Estimated by a model fitted to DFT

With surrogate HSE06, we obtain for a Ta_Ga substitution beside Mn at a Ga site in wurtzite GaN a binding energy of the pair in charge state 0 of 0.89 eV.

Calculations on a complex of a Cl interstitial and a K atom at an interstitial site in silicon with surrogate HSE06 (remark: shallow levels aren't counted) yield a ε(+2/+1) above the valence band maximum of 0.7 eV.